The numbers that follow are not calculations or measurements: all are machine-learned estimates of what the specified method would give. Some random noise has been added.

For a pair of adjacent defects in monolayer MoTe2 comprising one Zr atom in place of a host Te atom and an added Fe atom on top of the layer (remark: all defects neutral), the defect-pair binding energy at the surrogate HSE06 level of theory is 1.8 eV.
If you need the binding energy (drop in energy from two distant neutral defects to one neutral pair) for monolayer MoS2 with a single vanadium adatom sitting right next to a single Pd adatom, surrogate HSE06 gives about 2.2 eV.
For the relaxed work of separation of Ag(001) in contact with olivine-type BeAl2O4(100) across an interface containing Mn impurities at 3.1e14 cm⁻² (remark: not checked against measurements), surrogate r2SCAN yields 1.9 J/m².
Based on surrogate HSE06, the defect-pair binding energy (all species neutral, positive for attraction) for Br occupying one O site directly beside substitutional As on the La site in hexagonal La2O3 is estimated at -0.48 eV.
With exchange and correlation described by surrogate HSE06, the complex binding energy (sum of the two neutral formation energies minus that of the neutral pair) for the 1NN complex of Nb at a site normally held by Ge with a single Hf atom replacing Ge in SiGe (F-43m) is 1.0 eV.
Question: For Pd occupying one Ge site and a single Nb interstitial in adjacent positions in the SiGe, ordered as zinc blende (the real alloy is random) lattice, what is the binding energy (separated minus paired, all defects neutral) in surrogate HSE06? Answer: 1.8 eV.
The work of separation that surrogate r2SCAN assigns to ZrO2(-111) (baddeleyite structure) coated with Pb(111), with 3.8 atoms of S per square nanometre at the boundary (remark: not checked against measurements) is 0.52 J/m².
For Cr(110) on rock salt-type MgO(110) with 0.17 ML of B between them (remark: this method failed a lab check: a work of adhesion's change between two substrates), we find the surrogate r2SCAN+rVV10 relaxed separation energy per unit area to be 2.5 J/m².
With the surrogate r2SCAN functional, the separation energy per unit area (after relaxation, impurity kept on the side that minimizes the energy) for the Pd(111)/MoB2(10-14) (rhombohedral MoB2 structure) stack with 14.3 Zr atoms per square nanometre between the layers (remark: not checked against measurements) works out to 4.3 J/m2.
The short answer is that the surrogate r2SCAN+rVV10 interfacial work of separation (both surfaces relaxed, impurity retained by the one that binds it more strongly) for Pb(001)/TiO2-ended cubic perovskite-type SrTiO3(001) with 7.4e14 atoms/cm² of O between film and substrate (remark: this method failed a lab check: a work of adhesion's change between two substrates) is 0.43 J/m².
The dopant segregation energy (best interface site relative to the semiconductor interior, negative if the interface is preferred) for N at an interstitial site at the interface of YIn3 on Si(110) (remark: an idealized interface), according to surrogate r2SCAN, is -2.5 eV.
